Crystal	Theory	Interface energy [J/m²]
ZrNi<sub>2</sub>Ga/AlGaSb<sub>2</sub> (001) Schottky contact	ML-DFT-r2SCAN	0.47
TaNi<sub>3</sub>/GaSb (001) Schottky contact	ML-DFT-r2SCAN	0.90
TaC/β-Ga<sub>2</sub>O<sub>3</sub> (010) Schottky contact	ML-DFT-r2SCAN	1.22
LaZn/ZnSe (001) Schottky contact	ML-DFT-r2SCAN	-1.93
YRh5 on ZnSe(001)	ML-DFT-r2SCAN	-0.45
TaNi2 on CdSe(10-10)	ML-DFT-r2SCAN	1.05
ZrMo<sub>2</sub>/AlN (10-10) Schottky contact	ML-DFT-r2SCAN	2.07
La3In on Si(111)	ML-DFT-r2SCAN	-0.83